Estimated by a model fitted to DFT

formula, method, remark, result
Ti3O (10-10) on top of SiO2 (001) [I-42d], estimated r2SCAN+rVV10, this method failed a lab check: work of separation, work of interfacial separation 3.42 J m⁻²
Hf3Si2 (110) on top of Pd (111), estimated r2SCAN+rVV10, -, work of interfacial separation 5.42 J m⁻²
Ag (110) on top of Na (110), estimated r2SCAN+rVV10, -, work of interfacial separation 1.24 J m⁻²
P63/mmc Ti3Al(20-21) on P63/mmc Mg(0001), estimated r2SCAN+rVV10, -, work of interfacial separation 2.42 J m⁻²
LaGa2 (0001) on top of BaCu2Se2 (101), estimated r2SCAN+rVV10, this method failed a lab check: work of separation, work of interfacial separation 1.98 J m⁻²
Pd(111) on Sr-ended SrVO3(001) (cubic perovskite structure), estimated r2SCAN+rVV10, "this method has passed no lab check, and failed one on pairs that react", work of separation (WoS) 1.5 J m⁻²
Fe3Al (100) on top of NiB (010), estimated r2SCAN+rVV10, -, work of interfacial separation 4.35 J m⁻²
NaScO2 (0001) on top of PtF4 (010), estimated r2SCAN+rVV10, -, work of interfacial separation 1.53 J m⁻²
P41212 TeO2(110) on I41/a CaZnF4(112), estimated r2SCAN+rVV10, -, work of interfacial separation 0.66 J m⁻²
V8N (100) on top of LaCd (111), estimated r2SCAN+rVV10, -, work of interfacial separation 2.9 J m⁻²
P63/mmc Hf(10-11) on P42/mnm CoF2(101), estimated r2SCAN+rVV10, this method failed a lab check: work of separation, work of interfacial separation 3.08 J m⁻²
Cu3Al (100) on top of TiRu (111), estimated r2SCAN+rVV10, -, work of interfacial separation 3.84 J m⁻²
Os (10-11) on top of Zn (0001), estimated r2SCAN+rVV10, -, work of interfacial separation 3.93 J m⁻²
ScB2 (0001) on top of SrPd2 (100), estimated r2SCAN+rVV10, -, work of interfacial separation 3.49 J m⁻²
hexagonal Co (10-11) on top of TmMg (100), estimated r2SCAN+rVV10, -, work of interfacial separation 3.33 J m⁻²
TaAs2 (10-1) on top of YNi2 (111), estimated r2SCAN+rVV10, -, work of interfacial separation 2.82 J m⁻²
Ti2InN (0001) on top of Hf5Ge3 (10-11), estimated r2SCAN+rVV10, -, work of interfacial separation 3.56 J m⁻²
Ta (100) on top of triclinic HfZrO4 (110) [baddeleyite (110)], estimated r2SCAN+rVV10, this method failed a lab check: work of separation, work of interfacial separation 2.22 J m⁻²
BaMoO3 (111) on top of MnGa (001), estimated r2SCAN+rVV10, -, work of interfacial separation 2.52 J m⁻²
CoSi (100) on top of MgPd (100), estimated r2SCAN+rVV10, -, work of interfacial separation 3.47 J m⁻²
TaTe4 (100) on top of 1T'-MoTe2 (001), estimated r2SCAN+rVV10, -, work of interfacial separation 0.32 J m⁻²
Pm-3m HoMg(100) on P-3m1 Tm2O2S(0001), estimated r2SCAN+rVV10, this method failed a lab check: work of separation, work of interfacial separation 2.32 J m⁻²
YGe3 (010) on top of Sc5Si3 (10-10), estimated r2SCAN+rVV10, -, work of interfacial separation 2.86 J m⁻²
NbGe2 (0001) on top of TaN (11-20) [P-6m2], estimated r2SCAN+rVV10, -, work of interfacial separation 3.52 J m⁻²